Output of a DFT surrogate for materials that may not exist (not calculations):

Si33.6Al2.1O52.1N12.2 glass
functional: ML-hybrid DFT (HSE06)
remark: a learned potential made the glass
predicted gap with tail states: 5.05 eV

ZrTaBe2Pd8 in R3m
functional: ML-DFT (r2SCAN)
bulk modulus: 187 GPa

In0.0625Al0.8125Ga0.125As0.3125Sb0.6875/In0.125Ga0.875As on InP(110)
functional: ML-HSE06 + SOC
remark: this method failed a lab check
electron barrier from the first layer into the second: -0.79 eV

Ta2NbV in P4/mmm
functional: ML-DFT (r2SCAN)
shear modulus: 56 GPa

SnTe (110) with a Si2CN4 (100) overlayer
functional: ML-r²SCAN+rVV10 with HSE06 band edges
valence offset (film less substrate): -2.73 eV

amorphous Sn21Hf6Te62Se11
functional: ML-r²SCAN+rVV10
remark: a learned potential made the glass
density: 5.98 g/cm³

Pt3Sn (111)/anatase-type TiO2 (101)
functional: ML-r²SCAN+rVV10 with HSE06 band edges
electron barrier: 0.37 eV

AgMg2AlTe4 in I-42m, (101) surface, from the bulk band edges
functional: ML-hybrid DFT (HSE06)
ionization potential: 6.02 eV

TiGa3/AlGaN2 (0001) interface
functional: ML-r²SCAN with HSE06 band edges
remark: this method failed a lab check
electron barrier: 1.55 eV

Be impurity in Al at T = 400 K
functional: ML-DFT (r2SCAN)
free energy of segregation to grain boundaries: -0.39 eV

silicon-arsenic-sulfur glass (4 at.% Si, 10 at.% As and 86 at.% S)
functional: an ML model of a learned potential
density: 2.15 g/cm³

Sr2SbF in Cmcm
functional: ML-DFT (r2SCAN)
predicted band gap: 1.19 eV

Al in Ru at 900 K
functional: ML-DFT (r2SCAN)
free energy of segregation to grain boundaries: -0.36 eV

Ca2GeO4 in Pnma, (210) surface
functional: ML-DFT (r2SCAN)
ionization potential: 5.66 eV

Cs2NaBiF6 in Fm-3m
functional: ML-DFT (r2SCAN)
remark: without LO-TO splitting
top optical phonon: 434 cm⁻¹

ZnGa2GeAs4 in I-42m, temperature: 300
functional: ML-DFT (r2SCAN)
mean lattice thermal conductivity with one isotope of each element at 300 K by the Boltzmann equation in r2SCAN: 26.3 W/(m K)